# Output of a DFT surrogate for known or invented materials

With ML-r²SCAN+U, we obtain for Hg2VF8 (space group I-42m) an effective hole mass of 12.0 m_e.
With ML-r²SCAN+U, we obtain for Ga6MoO12 (space group R-3) an effective hole mass of 3.8 m_e.
Calculations on O5SnV2 (space group Cc, #9) with ML-r²SCAN+U yield an effective hole mass of 6.7 m_e.
With ML-r²SCAN+rVV10, we obtain for As4Ge2SiSn (space group P21, #4) an effective hole mass of 0.43 m_e.
Calculations on Ba2Ge2Hg3O20Ti7 (space group P-1, #2) with ML-r²SCAN+U yield an effective hole mass of 2.02 m_e.
With ML-r²SCAN+U, we obtain for LiMoSb2O8 (space group Cmmm) an effective hole mass of 5.7 m_e.
Calculations on C2Mg3N6W (space group P4/mmm, #123) with ML-HSE06 with spin-orbit coupling where it matters, averaged at 300 K yield a direction-averaged hole mass from HSE06 of 0.74 m_e.
With ML-r2SCAN, we obtain for BaLa2O6Zr (space group R3, #146) an effective hole mass of 3.8 m_e.
With ML-r²SCAN+U, we obtain for InK3O8V2 (space group P-3m1, #164) an effective hole mass of 3.9 m_e.
Calculations on BrClO2Sc2 (space group Pmm2, #25) with ML-r²SCAN+rVV10 yield an effective hole mass of 1.30 m_e.
Calculations on Ca2BC2H (space group Pnma, #62) with ML-r2SCAN yield an effective hole mass of 0.75 m_e.
With ML-r²SCAN+U+rVV10, we obtain for KCuCl3 (space group P21/c) an effective hole mass of 9.1 m_e.
With ML-r²SCAN+U, we obtain for Na2NiPbO6 (space group P21/c) an effective hole mass of 4.5 m_e.
Calculations on AgBiCsRb (space group P21/m, #11) with ML-r²SCAN+rVV10 yield an effective hole mass of 2.67 m_e.
Calculations on Cs14S7Si8SnTe16 (space group P63/m, #176) with ML-r²SCAN+rVV10 yield an effective hole mass of 5.6 m_e.
Calculations on BaS3Sr2 (space group P-3m1, #164) with ML-r²SCAN+rVV10 yield an effective hole mass of 0.97 m_e.